Predictions of a model fitted to DFT for possibly hypothetical materials (not calculations).

[ML-DFT-r2SCAN] Ba3RhAu [P21/m]: electron-phonon resistivity at 300 K = 107 μΩ cm
[ML-HSE06+SOC] InAsP (62.5% P)/ZnSeTe (87.5% Te) heterojunction, (110) orientation, at the in-plane lattice constant of In0.85Ga0.15As (remark: this method failed a lab check): valence band step from ZnSe0.125Te0.875 to InAs0.375P0.625 = -0.07 eV